The numbers that follow are not calculations or measurements: all are machine-learned estimates of what the specified method would give. Some random noise has been added.

The ML-r2SCAN data give the segregation energy per dopant atom for one Li atom in an interstitial position at the plane of contact between Pt2Si and Si(111) (remark: an idealized interface) as about -0.66 eV.
ML-r2SCAN+rVV10 | Ir(111) on YTaO4(010) (M′-fergusonite structure) with 3.7 C atoms per square nanometre between them (remark: this method failed a lab check: a work of adhesion's change between two substrates) | work of adhesion (energy per area to part the interface into relaxed surfaces, leaving the impurity where the energy is lower) | 0.49 J/m²
With the ML-r2SCAN functional, the relaxed adhesion energy (work per area to split the interface, minimized over which surface keeps the impurity) for an interface holding 11.5 atoms/nm² of Si between Tl(0001) and ζ-Fe2N-type W2C(111) (remark: not checked against measurements) works out to 0.8 J/m2.
In the ML-r2SCAN+rVV10 description of an overlayer of W(110) on Ti-ended Mn5Si3-type Ti5Si3(0001) with a sheet density of 6.3e14 B atoms per cm² at the buried interface (remark: this method has passed no lab check, and failed one on pairs that react), the relaxed work of separation is about 5.05 J/m².
Here the neutral-pair binding energy (positive when the pair is more stable than its separate neutral parts) for one H atom in place of a host P atom in the first coordination shell of substitutional F on the P site in zinc-blende GaP is given by ML-HSE06 as about 2.0 eV.
For reference, the ML-HSE06 pair binding strength (energy by which the neutral pair lies below its separate neutral constituents) for the B_i defect and the Sc_Ge substitutional defect in adjacent positions in the quartz-type GeO2 lattice is 6.1 eV.
Our ML-r2SCAN estimate of the segregation energy (final minus initial energy as the dopant leaves the semiconductor interior for the best interface site) for a single Zr interstitial at the interface that Si(001) forms with Au2Ga (remark: an idealized interface) is -2.1 eV.
The solute segregation energy (energy with the dopant at its preferred interface site less that with it in the semiconductor) for one N atom in place of a host Si atom at the buried interface of Zr (hcp)-covered Si(111) (remark: an idealized interface), according to ML-r2SCAN, is -2.5 eV.
Next is the Pt(001)-on-IrO2(100) (rutile structure) interface carrying 8.3e14 C atoms per square centimetre (remark: not checked against measurements), where ML-r2SCAN puts the interfacial work of separation at 1.7 J/m².
The binding energy (energy released when two neutral defects form a neutral pair) that ML-HSE06 assigns to substitutional In on the Si site next to the V_N defect in Si3N4 (P63/m) is 5.32 eV.
